Rough figures, taken from calculations and perturbed at random

theta-Al2O3, complex of a N_O substitution and substitutional nitrogen on the oxygen sublattice; approximate HSE06; fixed-charge binding energy for N_O(-1) + N_O(-1) → N_O–N_O(-2) -0.67 eV
3C-SiC, Al on the Si site paired with substitutional N on the C sublattice; approximate HSE06 (remark: Al_Si(0) may not be converged); binding energy (positive if they attract) (between neutral defects) 3.28 eV
monoclinic HfO2, complex of C on the O sublattice and Ta on the Hf sublattice at nearest-neighbour separation; approximate HSE06; binding energy (positive if they attract) (Fermi level at mid-gap) 0.91 eV
ZrO2, +2 state of Pd on interstitial sites, monoclinic; approximate r2SCAN; activation energy for migration (within the (1 0 0) plane) 3.38 eV